Rough figures, taken from calculations and perturbed at random.

Applied to Cu alloyed with Si (T = 800 K), approximate r²SCAN gives the free energy change per solute atom on segregation from the bulk to grain boundaries as about -0.3 eV.
Note on substitutional Bi on Ge or Si sites at the Si0.5Ge0.5/Si(111) interface (0.65 x 10^14 cm^-2) (remark: the alloy is an ordered stand-in): E(solute at interface) − E(solute in bulk Si0.5Ge0.5) with approximate r²SCAN is -0.09 eV.
This section concerns the (Ga_Ti–H_i) defect complex in rutile titanium dioxide (P42/mnm, no. 136) (remark: sensitive to the host's soft mode), whose binding energy E_b (positive means attraction) for Fermi level in the middle of the gap in approximate HSE06 is 0.47 eV.
For the metastable (5+/6+) transition level below the conduction band for a N_O center in anatase (titanium dioxide), the approximate HSE06 value is about 3.05 eV.
With approximate HSE06, the 3D migration barrier for Mo migration by the interstitial mechanism in CdTe (F-43m, zinc-blende, charge +1, unpaired electrons: 5) is about 0.32 eV.
Modelling Cu on Ga's site next to Si on As's site in zinc-blende GaAs (F-43m) (remark: Cu_Ga–Si_As can rearrange into a lower defect) with approximate HSE06, one finds that the binding energy E_b (positive means attraction) for Fermi level at the valence band maximum is 0.88 eV.
Our approximate HSE06 estimate of the energy of the highest saddle point for an impurity jump for V_Y-mediated Zr_Y diffusion in rhombohedral yttrium oxyfluoride (q=-2) (remark: In r2SCAN the search met a form with two or more host atoms on other elements' sites, 3.0 eV under the path's top) is 2.5 eV.
Here the E_rel (lowest found at r = 3.96 Å, q = 0, zero at the nearest pair) for the (O_S–V_W) defect complex in 2H-tungsten disulfide is given by approximate r²SCAN as about 0.23 eV.
For reference, the approximate HSE06+SOC E_c(In0.1875Al0.4375Ga0.375P) - E_c(GaP) for GaP/In0.1875Al0.4375Ga0.375P on GaP(001) is about -0.20 eV.
We report the approximate r2SCAN+rVV10 with HSE06 band edges E_v(WSe2) - E_v(WSeTe) for WSeTe/WSe2 bilayer (remark: this method failed a lab check: barrier for holes) as about -0.62 eV.
Approximate r²SCAN | As on the Si site adjacent to vanadium on the Si site in 4H-silicon carbide | binding energy E_b (positive means attraction) for As_Si⁺ + vanadium_Si⁺ -> (As_Si–vanadium_Si)²⁺ | about -0.8 eV
